According to ML-r2SCAN, InBTeO6 in P-31c, no. 163 (at 300 K) has a κ_lat without phonon-isotope scattering of 15.8 W/m-K.